Estimates, from a fitted model

Columns: ML-estimated formation energy [eV/atom]; ML-estimated Debye temperature [K]; ML-estimated thermal conductivity [W/(m K)]; ML-estimated average volume per atom [Å³]; ML-estimated bulk modulus K [GPa]
AgKS2 (silver potassium sulfide) | -0.64, 196, 0.8, 25, 22
Nb8.63Ni4.37 intermetallic | -0.15, 358, 13, 15.6, 200
Na3P2 (sodium phosphide) | -0.52, 339, 1.9, 23, 28
SnMo2 intermetallic | 0.06, 371, 20, 17.2, 190
C3N | 0.19, 520, 36, 11.2, 40
Ba3Hg2 intermetallic | -0.45, 123, 10, 42, 19
Mg2Ir intermetallic | -0.36, 312, 54, 17.2, 90
Cu6As4Te9 | -0.09, 200, 2.5, 26, 46
Pd2Se3 (palladium selenide) | -0.29, 190, 6.2, 21, 40
AlSe (aluminum selenide) | -0.98, 243, 14, 24, 30
Al4Cl7 (aluminum chloride) (space group R-3m, #166) | -1.51, 188, 2.4, 27, 11
MgMn intermetallic | 0.01, 360, 17, 17.4, 58
ErZn2 intermetallic | -0.44, 275, 22, 19.7, 72
NiIr intermetallic (space group Pm-3m, #221) | 0.03, 384, 78, 12.6, 270
Fe0.3Co0.7N0.91 | -0.06, 458, 24, 9.9, 200
PF4 (space group P21/c, #14) | -2.49, 193, 1.8, 15.2, 9
Mn0.25Ba0.75As0.968 (manganese barium arsenide) | -1.05, 204, 1.1, 30, 40
BrF | -0.58, 144, 1.3, 22, 10
PbS2 | -0.36, 206, 1.5, 24, 56
N2Sr3 | -0.70, 292, 2.4, 23, 61
Gd2I5 | -1.57, 125, 0.69, 39, 19
Rb3HgH5 (rubidium mercury hydride) | -0.24, 173, 1.3, 22, 11
CeBrO | -3.29, 254, 2.5, 21, 53
Ag12As4S13 | -0.16, 141, 0.33, 21, 29
SnCl4 | -1.07, 135, 1.3, 32, 8
ErMnSn5 intermetallic | -0.30, 228, 11, 23, 65
Co2F | -0.91, 373, 27, 11.2, 130
Sn(WO4)2 | -2.11, 311, 4.5, 17.0, 71
HoBrO | -3.29, 234, 3.4, 19.9, 47
TiGe (titanium germanide) | -0.68, 473, 7.8, 16.1, 130
La2MnFe intermetallic | 0.01, 170, 2.2, 25, 41
Co3Fe2(GeO4)3 | -1.72, 555, 4.8, 10.5, 170